A fitted model's guesses for possibly hypothetical materials

AlGaTe3 [P21/c]; ML-r²SCAN+rVV10 shifted to the HSE06 gap; long-wavelength birefringence: 0.164